{"compound": "silicon boron titanium oxynitride glass (B/(Si+B+Ti) = 0.26, Ti/(Si+B+Ti) = 0.16, N/(N+O) = 0.55)", "method": "ML-DFT (r2SCAN)", "remark": "a learned potential made the glass", "static dielectric constant": 8}
{"compound": "Ti0.61Mg0.39O1.61 glass", "method": "ML-DFT (r2SCAN)", "remark": "a learned potential made the glass", "static dielectric constant": 22}
{"compound": "amorphous Al63Si33P4 oxide", "method": "ML-DFT (r2SCAN)", "remark": "a learned potential made the glass", "static dielectric constant": 6.4}
{"compound": "W0.68Si0.32O2.68 glass", "method": "ML-DFT (r2SCAN)", "remark": "a learned potential made the glass", "static dielectric constant": 8}
{"compound": "Si0.57Se0.43 glass", "method": "ML-DFT (r2SCAN)", "remark": "a learned potential made the glass", "static dielectric constant": 9}
{"compound": "Hf0.39Zr0.28Ca0.24Si0.09O1.76 glass", "method": "ML-DFT (r2SCAN)", "remark": "a learned potential made the glass", "static dielectric constant": 17}
{"compound": "amorphous In39Mg32Si19W10 oxide", "method": "ML-DFT (r2SCAN)", "remark": "a learned potential made the glass", "static dielectric constant": 12}
{"compound": "Ta0.73Si0.27O2.37 glass", "method": "ML-DFT (r2SCAN)", "remark": "a learned potential made the glass", "static dielectric constant": 13}
{"compound": "amorphous Ge9S80Ag11", "method": "ML-DFT (r2SCAN)", "remark": "a learned potential made the glass", "static dielectric constant": 9}
{"compound": "Hf0.42Al0.37Si0.21O1.81 glass", "method": "ML-DFT (r2SCAN)", "remark": "a learned potential made the glass", "static dielectric constant": 11}
{"compound": "Zr0.86La0.14O1.93 glass", "method": "ML-DFT (r2SCAN)", "remark": "a learned potential made the glass", "static dielectric constant": 24}
{"compound": "hafnium aluminum silicon oxynitride glass (Al/(Hf+Al+Si) = 0.24, Si/(Hf+Al+Si) = 0.2, N/(N+O) = 0.93)", "method": "ML-DFT (r2SCAN)", "remark": "a learned potential made the glass", "static dielectric constant": 19}
{"compound": "Hf0.73Nb0.21Si0.06O2.1 glass", "method": "ML-DFT (r2SCAN)", "remark": "a learned potential made the glass", "static dielectric constant": 19}
{"compound": "Ga0.73Si0.27O1.64 glass", "method": "ML-DFT (r2SCAN)", "remark": "a learned potential made the glass", "static dielectric constant": 9}
{"compound": "W0.49In0.24Sn0.17Te0.1O2.37 glass", "method": "ML-DFT (r2SCAN)", "remark": "a learned potential made the glass", "static dielectric constant": 12}
{"compound": "Sn0.84Zr0.09Zn0.04In0.03O1.94 glass", "method": "ML-DFT (r2SCAN)", "remark": "a learned potential made the glass", "static dielectric constant": 15}